Estimates, from a fitted model

Table. ML-estimated enthalpy of formation [eV/atom].
Bi2CaIn4S10: -0.76
InZn2 (Fd-3m): -0.02
Ca2S6Sn3Zn: -1.1
Ga8Ti5 (R3m): -0.49
SnTe0.99Cl0.01: -0.31
SbSr3: -0.74
CuGa2Mg: -0.19
Ag3CN2: 0.40
Co6SiTa6: -0.33
CaBi (P63/mmc): -0.9
Ce3Sc3Tl2N2O15: -2.7
Si2Zn3: -0.02
Bi6GeSe10: -0.31
O10V2Zn5: -2.0
ScBr3: -2.0
CCl6Rb2: -1.3
O14RbSm9: -3.7
BiC: 0.46
Cl4KNNd2: -2.3
copper(II) gallate: -1.9
Cl4NaPr: -2.5
AgCu3Se2: -0.19
Al3Ba6Li3O14Si: -3.1
Rb2SiBr6: -1.5
Cu5In3: -0.02
GeTeSe4: -0.15
Sb0.49Bi0.51SeCl: -0.62
NaScCr3Cl13: -1.7
H4Ti: -0.17
Ba0.6Ti0.6Zr0.4Pb0.4O3: -3.1
BaF6Pb2: -2.9
scandium(III) hydride: -0.52